ML estimates for possibly hypothetical materials.

We ran ML-HSE on orthorhombic NpGe2Pb3Cl18 in Fmmm and found that its predicted band gap Eg is 2.31 eV.